Surrogate-model predictions

Calculations on S substituting for Te next to a S atom occupying a Te site in zinc-blende CdTe (F-43m) with estimated HSE06 yield a binding energy for S_Te(0) + S_Te(0) → S_Te–S_Te(0) of 0.03 eV.

Calculations on a vacancy of B next to interstitial vanadium (V, which isn't a vacancy) in h-BN (P63/mmc) with estimated DFT-HSE06 yield a binding energy (positive if they attract) (v_B(-1) + vanadium_i(+1) → v_B–vanadium_i(0)) of 6 eV.

Calculations on a nearest-neighbor pair of B in place of one Hf atom and As replacing a Hf atom in polar orthorhombic HfO2 with ML-predicted HSE06 yield a binding energy (attraction positive) for As_Hf(+1) + B_Hf(0) → As_Hf–B_Hf(+1) of 0.75 eV.

Calculations on one Be atom in place of a host Ga atom and Mo on the Ga sublattice on neighbouring sites in β-Ga2O3 with ML-HSE06 yield an energy gain upon Be_Ga(-1) + Mo_Ga(+2) → Be_Ga–Mo_Ga(+1) of 0.97 eV.

With ML-estimated HSE06, we obtain for the nearest-neighbour pair of the N monovacancy and the Li_i defect in wurtzite GaN (P63mc) a binding energy of the complex formed via v_N(0) + Li_i(+1) → v_N–Li_i(+1) of 0.51 eV.

Calculations on a complex of substitutional Fe on the Ti sublattice and La on the Ti site in rutile TiO2 (P42/mnm) with ML-estimated HSE06 yield a binding energy of the complex formed via Fe_Ti(+1) + La_Ti(-1) → Fe_Ti–La_Ti(0) of 0.29 eV.

Calculations on P at a site normally held by In and the V_As defect side by side in In0.5Ga0.5As, with In and Ga in alternate (001) planes (the real alloy is mostly random) with estimated HSE06 yield a E_B (neutral) of 0.71 eV.

Calculations on a single P atom replacing Zn adjacent to the Mg_Zn substitutional defect in wurtzite ZnO with estimated HSE06 yield a complex binding energy for total charge +3 of 0.04 eV.